compound & space group & system & functional & remark & result \\
\hline
V3SnAs & Pm-3m, #221 & - & ML-r²SCAN+rVV10 & - & formation energy per atom -0.26 eV atom⁻¹ \\
MgFeSb & P4/nmm, #129 & - & ML-DFT-r2SCAN & - & formation energy per atom -0.15 eV atom⁻¹ \\
Sr5As2S2(010) slab & Pmc2_1, #26 & - & ML-r²SCAN+rVV10 & - & γ_surf 0.79 J m⁻² \\
Zn3As3P3O17 & Cc, #9 & - & ML-DFT-r2SCAN & - & formation energy per atom -1.82 eV atom⁻¹ \\
amorphous Al44Si44Y7B5 oxide & - & - & ML-r²SCAN+rVV10 & a learned potential made the glass & density 2.78 g/cm3 \\
Zr6O2Si & Amm2, #38 & - & ML-DFT-r2SCAN & - & intraband plasma frequency 2.43 eV \\
amorphous S41Y36Si23 oxide & - & - & ML-r²SCAN+rVV10 & a learned potential made the glass & E 64 GPa \\
ordered IrGa0.5Al0.5(101) slab & P4/mmm, #123 & - & ML-DFT-r2SCAN & - & workfunction 4.80 eV \\
osmium(0001)/1L-α-In2Se3 (octahedral indium down) contact & - & - & ML-r²SCAN+rVV10 & - & rigid work of separation 2.54 J m⁻² \\
MgIrPtB & Amm2, #38 & magnesium–platinum anti-site defect pair, charge: 0 & ML-DFT-r2SCAN & - & formation energy of a close antisite pair 2.02 eV \\
MnGe2Te4(01-12) slab & R-3m, #166 & - & ML-DFT-r2SCAN & - & adsorption energy of H2O calculated with the r²SCAN functional -0.30 eV \\
Ta0.46Al0.42Ba0.12O1.9 glass & - & - & ML-r²SCAN with HSE06's shift & a learned potential made the glass; this method failed a lab check & predicted Tauc band gap 5.01 eV \\
Cd4Te3Se & Pmm2 & Li on Cd's site & an ML model of the study of a defect (r²SCAN+rVV10, against HSE06's band edges) & further charges may be stable & mid-gap defect formation energy in the most favourable chemical-potential limit 0.31 eV \\
HfVO4 & Pca2_1, #29 & - & ML-r²SCAN+U & - & predicted band gap Eg 0.88 eV \\
VWO4 & P-1 & - & ML-r²SCAN+U & - & hole mass 4.3 m_0 \\
Ga0.58In0.22Zn0.2O1.4 glass & - & - & ML-r²SCAN+rVV10 & a learned potential made the glass & density 5.69 g/cm3 \\